Estimated by a model fitted to DFT

crystal, method, remark, interfacial work of separation [J/m^2]
Ag(111) on OsO2(110) (rutile structure), ML-predicted r²SCAN+rVV10, "this method has passed no lab check, and failed one on pairs that react", 1.44
cubic LaZn(110)/orthorhombic CaSc2O4(001), ML-predicted r²SCAN+rVV10, this method failed a lab check: work of separation, 1.42
ScN(001) (rock salt structure) with a CuPd(110) overlayer, ML-predicted r²SCAN+rVV10, this method failed its lab check, 1.78
cubic TiIr3(110)/trigonal MgBr2(0001), ML-predicted r²SCAN+rVV10, this method failed a lab check: work of separation, 0.47
P63/mmc Zr(10-11) on I-42m Cu2CdSnTe4(103), ML-predicted r²SCAN+rVV10, this method failed a lab check: work of separation, 2.64
orthorhombic YGe3(001)/hexagonal Ti2AlC(0001), ML-predicted r²SCAN+rVV10, -, 3.51
cubic Mo3Si(100)/rhombohedral HgIn(01-12), ML-predicted r²SCAN+rVV10, -, 2.39
cubic Laves phase HfMo2(111)/trigonal CaO2H2(0001), ML-predicted r²SCAN+rVV10, this method failed a lab check: work of separation, 1.4
rhombohedral Pt2Te3(0001)/InSe(0001) [P6_3/mmc], ML-predicted r²SCAN+rVV10, this method failed a lab check: work of separation, 0.31
bcc Li(110)/tetragonal WSi2(101), ML-predicted r²SCAN+rVV10, -, 2.28
hexagonal CuS(0001)/monoclinic Sc2Si2O7(110), ML-predicted r²SCAN+rVV10, this method failed a lab check: work of separation, 0.61
β-MoTe2(001)/trigonal BeF2(01-11), ML-predicted r²SCAN+rVV10, this method failed a lab check: work of separation, 0.23